ML-r²SCAN predicts that sulfur in hexagonal close-packed cobalt at 400 K has a grain boundary segregation free energy of -1.0 eV.

ML-HSE06 predicts that a P-on-Rb antisite in Rb₃K₃P₂ in P3m1 (remark: further charges may be stable) has an E(0/1-) - E_VBM of 1.0 eV.

ML-r²SCAN predicts that Nb₃Y on ZrO₂, with 7 interfacial O atoms per nm² (remark: a learned potential made the glass) has a work of adhesion Wad for rigid separation of 3.6 J m⁻².

ML-HSE06 predicts that an O-on-Cd antisite in ZnCdO₂ in Pmn2₁ (remark: further charges may be stable) has an E(1+/0) - E_VBM of 0.8 eV.

ML-r²SCAN+rVV10 gives amorphous 68.4TiO₂–31.6Y₂O₃ (mol%) (remark: a learned potential made the glass) a ρ of 4.6 g/cm3.

ML-r²SCAN with HSE06 band edges predicts that a Cl-on-O substitution in Ti(AsO₄)F in C2/c (under the most favorable growth conditions for the defect) (remark: further charges may be stable) has a formation energy (EF = Eg/2) of 0.6 eV.

ML-r²SCAN gives GeAs2O4 in P4212 a predicted energy gap of 3.3 eV.

ML-r²SCAN gives Al₉Zn₁₀InAg₁₈Pt₅ in R-3m a free-carrier plasma frequency of 5.9 eV.

ML-HSE06 predicts that amorphous Si70Sc30 oxide (remark: a learned potential made the glass) has a predicted band gap including tail states of 5.6 eV.

ML-r²SCAN+rVV10 gives P6₃/mmc Mg(0001)/P3m1 CuScS₂(11-20) (remark: this method failed a lab check) a work of separation (WoS) of 0.9 J m⁻².

ML-r²SCAN predicts that Sc₅Co₂Bi in P4/mmm has a modulus of elasticity in shear of 40 GPa.

ML-r²SCAN+rVV10 gives In₂LaAsSe₃ in P222₁ a bulk modulus B of 50 GPa.

ML-r²SCAN+D3 gives amorphous Ge9Sb6Se64S21 (remark: a learned potential made the glass) an energy of formation (E_form) of 0.0 eV per atom.

ML-r²SCAN gives SrAcAlTiO6 in P4/nmm a formation energy per atom of -3.5 eV per atom.

ML-r²SCAN predicts that a (0001) slab of KP₄O₆(N₃) in P6/mmm has a surface energy σ of 0.3 J m⁻².

ML-r²SCAN predicts that amorphous Fe₆₉Al₁₇Si₁₄ (remark: a learned potential made the glass; the modulus is about 15% above a fully relaxed glass's) has an E-modulus of 150 GPa.